ML estimates for possibly hypothetical materials:

We ran ML-r2SCAN with HSE06 band edges on the La4Rh3/N-terminated diamond (001) interface (remark: this method failed a lab check) and found that its electron barrier is 3.5 eV.
When orthorhombic Lu3BiO4F4 (space group Pbca) is calculated with ML-r2SCAN, the mean electron effective mass is 1.6 m_e.
We ran ML-r2SCAN on monoclinic NaSi6As6 (space group C2/m) and found that its predicted band gap is 1.2 eV.
We ran ML-r2SCAN+rVV10 on a CeO2 (111) (Fm-3m)/SrCaGe (001) (Pnma) stack (remark: this method failed a lab check) and found that its work of separation is 1.3 J/m².
We ran ML-r2SCAN on hexagonal ErMn2U2 (space group P63) and found that its bulk modulus is 64 GPa.
When hexagonal SrAgP (space group P63/mmc) is calculated with ML-r2SCAN, the static dielectric constant is 22.
We ran ML-HSE06 on tetragonal La2NSe (space group P4/nmm) and found that its predicted band gap is 0.0 eV.
When monoclinic GdCu(SeO3)2Cl (space group P2) is calculated with ML-r2SCAN, the electronic permittivity is 3.8.
When the TiCu2Al/AlN (000-1) interface is calculated with ML-r2SCAN with HSE06 band edges (remark: this method failed a lab check), the electron barrier is 2.3 eV.
When a pair of Zn_C and C_Zn antisite defects in tetragonal Sr2ZnCO3S (space group P4/nmm) (charge: 0) is calculated with ML-r2SCAN, the energy to exchange two nearby atoms is 3.5 eV.
We ran ML-r2SCAN+rVV10 on monoclinic Rb4CePuPb2S8(110) surface (space group Cc) and found that its ionization energy is 4.1 eV.
When monoclinic BiAs3S6 (space group P21/m) is calculated with ML-r2SCAN+rVV10, the predicted band gap is 0.9 eV.
When the Ag(La) alloy at 600 K is calculated with ML-r2SCAN, the free energy of segregation to grain boundaries is -0.9 eV.
We ran ML-r2SCAN+rVV10 with HSE06 band edges on Sb (01-15) (R-3m) on La2Si2O7 (011) (P21/c) (remark: this method failed a lab check) and found that its electron barrier is 4.8 eV.
We ran ML-HSE06 on tetragonal NdGa2O4Cl(114) surface (space group P4/mmm) (from the bulk band edges) (remark: 4f levels left out) and found that its ionization energy is 7.7 eV.
When a neutral O vacancy in Rb3LiRu2O8 (space group P-3m1) (O-rich) is calculated with ML-r2SCANh, the formation energy is 1.9 eV.